Machine-learning estimates, not calculations

Formula & Functional & Remark & Ideal work of separation [J/m2] \\
\hline
film of cubic Nb$_3$Sn(110) on tetragonal IrO$_2$(110) & ML-r²SCAN+rVV10 & - & 5.1 \\
P63/mmc Hf(10-10) on Ccce AuSn4(010) & ML-r²SCAN+rVV10 & - & 2.7 \\
film of monoclinic Cu$_6$Sn$_5$(100) on cubic Li$_2$S(110) & ML-r²SCAN+rVV10 & this method failed a lab check: work of separation & 0.6 \\
film of cubic ZrIr$_3$(100) on orthorhombic Ca$_2$Si(001) & ML-r²SCAN+rVV10 & this method failed a lab check: work of separation & 3.7 \\
film of cubic ZrB$_{12}$(111) on hexagonal ZrB$_2$(10$\bar{1}$1) & ML-r²SCAN+rVV10 & - & 4.4 \\
film of cubic TiW(110) [bcc (110)] on tetragonal BaHCl(001) & ML-r²SCAN+rVV10 & this method failed a lab check: work of separation & 0.7 \\
FeB-type HfSi(111) with a Ta(110) overlayer & ML-r²SCAN+rVV10 & this method has passed no lab check, and failed one on pairs that react & 3.7 \\
film of tetragonal NbAs(001) on TiSi$_2$(010) (Cmcm) & ML-r²SCAN+rVV10 & - & 5.6 \\
film of rhombohedral NiS(02$\bar{2}$1) on cubic Co$_2$FeGa(100) & ML-r²SCAN+rVV10 & - & 2.8 \\
film of W(110) (Im$\bar{3}$m) on rhombohedral Bi(0001) & ML-r²SCAN+rVV10 & - & 1.5 \\
film of cubic K(110) on rhombohedral MoB$_2$(01$\bar{1}$2) & ML-r²SCAN+rVV10 & - & 1.2 \\
Fd-3m LaRu2(110) on Im-3m Ta(110) & ML-r²SCAN+rVV10 & - & 4.5 \\
Pm-3m NbIr3(110) on P-4m2 AlGaAs2(100) [zincblende (110)] & ML-r²SCAN+rVV10 & this method failed a lab check: work of separation & 3.9 \\
P63/mmc Ti2AlC(0001) on C2/m Zn2V2O7(111) & ML-r²SCAN+rVV10 & this method failed a lab check: work of separation & 4 \\
BaNiO3(10-10)/SnSe(100) (Pnma) stack & ML-r²SCAN+rVV10 & - & 0.4 \\
film of cubic SrTl(110) on monoclinic CuAl(001) & ML-r²SCAN+rVV10 & - & 2.2 \\
film of cubic TiW(100) [bcc (100)] on cubic HfRu(100) & ML-r²SCAN+rVV10 & - & 6.8 \\
film of hexagonal BN(0001) on rhombohedral RbLaO$_2$(10$\bar{1}$4) & ML-r²SCAN+rVV10 & - & 0.4 \\
film of cubic Ti$_3$AlN(110) on cubic Pd(100) & ML-r²SCAN+rVV10 & - & 5.5 \\
Fd-3m HfMo2(111) on P-3m1 TiS2(0001) & ML-r²SCAN+rVV10 & this method failed a lab check: work of separation & 3 \\
film of cubic MgAu(111) on cubic Ca(111) & ML-r²SCAN+rVV10 & - & 2.2 \\
C(111) (diamond type) with a Cu(001) overlayer & ML-r²SCAN+rVV10 & this method failed its lab check & 1.6 \\
film of cubic LaPb$_3$(100) on tetragonal Nb$_3$B$_2$(100) & ML-r²SCAN+rVV10 & - & 2.3 \\
Pnma Nb2C(201) on P6/mmm HfB2(10-11) & ML-r²SCAN+rVV10 & - & 4 \\